InAs0.625P0.375/InAs0.125P0.875 on In0.375Ga0.625As(001) / ML-HSE06+SOC (remark: this method failed a lab check) / VBM of InAs0.625P0.375 relative to InAs0.125P0.875 0.32 eV